According to ML-r2SCAN+rVV10, orthorhombic SnAs2 (#55) has a mean electron mass of 0.217 m_e.
According to ML-r2SCAN+rVV10, trigonal DySi3O (#164) has a mean electron mass of 0.44 m_e.
According to ML-r²SCAN, OsAsP (P2/m) has a mean electron mass of 0.72 m_e.
According to ML-r2SCAN+rVV10, C7H3NO4Pb (P21/c) has a mean electron mass of 3.8 m_e.
According to ML-r2SCAN+rVV10, tetragonal Fr2NbSF5 (#107) has a mean electron mass of 16.1 m_e.
According to ML-r²SCAN, monoclinic SrBiO(AsO4) (#12) has a mean electron mass of 0.76 m_e.
According to ML-r²SCAN, triclinic La7SnTa7MoO32 (#1) has a mean electron mass of 5.8 m_e.
According to ML-r2SCAN+U, Rb2NiPd2O6 (C2/m) has a mean electron mass of 1.93 m_e.